Surrogate-model predictions

We ran ML-r2SCAN+rVV10 on LiZn (111) [Fd-3m] on VIr3 (110) [Pm-3m] and found that its ideal work of separation (W_sep) is 3.76 J/m^2.
We ran ML-r2SCAN+rVV10 on NbP (101) [I41md] on CoCr2O4 (110) [Fd-3m] (remark: this method failed a lab check: work of separation) and found that its ideal work of separation (W_sep) is 2.71 J/m^2.
We ran ML-r2SCAN+rVV10 on YGe3 (021) [Cmcm] on RhTe (10-10) [P63/mmc] and found that its ideal work of separation (W_sep) is 1.65 J/m^2.
When Rh (111) [Fm-3m] on LaMg3 (110) [Fm-3m] is calculated with ML-r2SCAN+rVV10, the ideal work of separation (W_sep) is 3.77 J/m^2.
We ran ML-r2SCAN+rVV10 on Ta (110) [Im-3m] on ScAlO3 (100) [Pnma] (remark: this method failed a lab check: work of separation) and found that its ideal work of separation (W_sep) is 2.22 J/m^2.
We ran ML-r2SCAN+rVV10 on Fe2B (001) [I4/mcm] on TaAs (001) [I41md] and found that its ideal work of separation (W_sep) is 5.52 J/m^2.
We ran ML-r2SCAN+rVV10 on PtAl (100) [P213] on Ta4N5 (001) [I4/m] and found that its ideal work of separation (W_sep) is 2.13 J/m^2.
We ran ML-r2SCAN+rVV10 on Pm-3m LaPb3(100) on P63/mmc Ti2AlN(0001) and found that its ideal work of separation (W_sep) is 2.87 J/m^2.
When Au (100) [Fm-3m] on YPd3 (110) [Pm-3m] is calculated with ML-r2SCAN+rVV10, the ideal work of separation (W_sep) is 3.03 J/m^2.
We ran ML-r2SCAN+rVV10 on YB4 (110) [P4/mbm] on Ru5Si3 (010) [Pbam] and found that its ideal work of separation (W_sep) is 4.07 J/m^2.
We ran ML-r2SCAN+rVV10 on P63/mmc PtSb(10-10) on P6/mmm YGa2(10-11) and found that its ideal work of separation (W_sep) is 1.63 J/m^2.
We ran ML-r2SCAN+rVV10 on PtGe2 (101) [Pnnm] on WN (10-10) [P-6m2] and found that its ideal work of separation (W_sep) is 1.38 J/m^2.
When Ir (111) [Fm-3m] on IrF3 (10-14) [R-3c] is calculated with ML-r2SCAN+rVV10 (remark: this method failed a lab check: work of separation), the ideal work of separation (W_sep) is 2.72 J/m^2.
We ran ML-r2SCAN+rVV10 on Si3N4 (10-10) [P63/m] on NaInSe2 (10-14) [R-3m] and found that its ideal work of separation (W_sep) is 1.23 J/m^2.
We ran ML-r2SCAN+rVV10 on ZnSe (110) [F-43m] on HgCdO2 (11-1) [C2/m] and found that its ideal work of separation (W_sep) is 0.64 J/m^2.
When V2B3 (010) [Cmcm] on Si (100) [Fd-3m] is calculated with ML-r2SCAN+rVV10 (remark: this method failed a lab check: work of separation), the ideal work of separation (W_sep) is 3.68 J/m^2.
We ran ML-r2SCAN+rVV10 on Im-3m Mo(110) on I4/mmm Pt2Si(101) and found that its ideal work of separation (W_sep) is 3.85 J/m^2.
When Tb2O2Te (101) [I4/mmm] on SrZnO2 (100) [Pnma] is calculated with ML-r2SCAN+rVV10, the ideal work of separation (W_sep) is 1.49 J/m^2.
We ran ML-r2SCAN+rVV10 on Ti3InN (100) [Pm-3m] on NiB (010) [Cmcm] and found that its ideal work of separation (W_sep) is 4.36 J/m^2.
We ran ML-r2SCAN+rVV10 on P212121 ZnO2H2(010) on R-3m CaCN2(11-20) and found that its ideal work of separation (W_sep) is 1.06 J/m^2.
We ran ML-r2SCAN+rVV10 on Ac (111) [Fm-3m] on La2O3 (0001) [P-3m1] (remark: this method failed a lab check: work of separation) and found that its ideal work of separation (W_sep) is 1.38 J/m^2.
When I4/mmm VNi3(112) on Cmcm ZrGe2(010) is calculated with ML-r2SCAN+rVV10, the ideal work of separation (W_sep) is 3.84 J/m^2.
We ran ML-r2SCAN+rVV10 on MoP (0001) [P-6m2] on B13C2 (0001) [R-3m] and found that its ideal work of separation (W_sep) is 5.18 J/m^2.
We ran ML-r2SCAN+rVV10 on CuBSe2 (110) [I-42d] on TeO2 (100) [P41212] and found that its ideal work of separation (W_sep) is 0.34 J/m^2.